Estimated by a model fitted to DFT

Within surrogate HSE06, the nearest-neighbour configuration of substitutional Ca on the Al site and a single Ti atom replacing Al in rhombohedral LaAlO3 (remark: shallow levels aren't counted) is found to have a thermodynamic charge transition level (+1/0) from the valence band of 0.46 eV.

A Sc atom occupying a Si site next to interstitial H in 4H-SiC (space group P63mc) was studied in estimated HSE06, where its pair binding energy for a Fermi level at the conduction band's bottom equals -0.02 eV.

Within ML-predicted HSE06, interstitial Li paired with interstitial vanadium in c-In2O3 is found to have a binding energy (positive if they attract) (Li_i(+1) + vanadium_i(+2) → Li_i–vanadium_i(+3)) of -0.53 eV.

Vanadium diffusing interstitially in β-silicon nitride (space group P63/m) (net charge 0) was studied in surrogate r2SCAN, where its migration barrier equals 0.7 eV.

Within ML-estimated HSE06, Hf substituting for Ga as a nearest neighbour of P occupying one N site in wurtzite GaN (space group P63mc) is found to have a fixed-charge binding energy for Hf_Ga(+1) + P_N(0) → Hf_Ga–P_N(+1) of -0.22 eV.

Within ML-HSE06, a cobalt atom at an interstitial site beside tellurium substituting for oxygen in Hf0.5Zr0.5O2 in hafnia's polar orthorhombic form, with Hf and Zr in alternate (001) planes is found to have a fixed-charge binding energy (q = +7) of -1.21 eV.

Fluorine migration by the interstitial mechanism in WSe2 (space group P63/mmc) (bulk 2H, charge +1) was studied in ML-estimated r2SCAN, where its migration barrier equals 1.37 eV.

Within ML-predicted HSE06, a gallium atom occupying a molybdenum site next to gallium substituting for sulfur in bulk 2H-MoS2 (remark: shallow levels aren't counted) is found to have a 0/-1 transition level relative to the CBM (downward) of 1.05 eV.

Within ML-predicted HSE06, Al on Ge's site next to Si on O's site in quartz-type GeO2 is found to have a binding energy (positive if they attract) (Al_Ge(-1) + Si_O(+1) → Al_Ge–Si_O(0)) of 1.53 eV.

Within estimated HSE06, interstitial C next to interstitial Cr in diamond cubic Si (space group Fd-3m) (remark: shallow levels aren't counted) is found to have a transition level above valence band (+1/0) of 0.25 eV.

The H_i-Ni_i complex in germanium was studied in surrogate HSE06, where its stabilization energy of the pair in H_i(-1) + Ni_i(0) → H_i–Ni_i(-1) equals 0.58 eV.

Within ML-predicted HSE06, the 1NN complex of a single Sr atom replacing Hf with the Na_i defect in monoclinic HfO2 is found to have a neutral-state association energy of 4.66 eV.

Within surrogate r2SCAN, I interstitial carrying total charge +3 in AlAs (space group F-43m) (zinc-blende) is found to have a migration energy of 1.74 eV.

C on As's site next to Sr on Ga's site in In0.5Ga0.5As, with In and Ga in alternate (001) planes (the real alloy is mostly random) was studied in estimated HSE06, where its complex binding energy with E_F at the conduction band's bottom equals 0.06 eV.

A single Mg atom replacing Zr in the first coordination shell of Ga occupying one O site in monoclinic ZrO2 was studied in ML-predicted HSE06 (remark: shallow levels aren't counted), where its transition level for -1/-2 relative to the VBM equals 3.67 eV.

The C_i defect adjacent to a single N interstitial in C (space group Fd-3m) was studied in estimated HSE06, where its pair binding energy (C_i(0) + N_i(-1) → C_i–N_i(-1)) equals 4.53 eV.